Approximate values from a learned model

triclinic CaPO3F·3H2O [P-1] / ML-HSE06 / ε_inf: 2.25
CsThF6 [R-3] / ML-HSE06 / ε_inf: 2.07
cubic Zr3N4 [Fd-3m] / ML-r2SCAN / optical dielectric constant calculated with r2SCAN: 9.1
orthorhombic GeAsO [Pnna] / ML-HSE06 / ε_inf: 6.03
orthorhombic SrVO2 [Fmm2] / ML-HSE06 / ε_inf: 4.59
orthorhombic Cs2K2Sn4S3O3 [Pnma] / ML-HSE06 / ε_inf: 4.15
trigonal Hf2SiO6 [P312] / ML-r2SCAN / ε_inf: 4.15
triclinic CoGa7Si8O28 [P1] / ML-HSE06, on the structure from r2SCAN / ε_inf: 3.02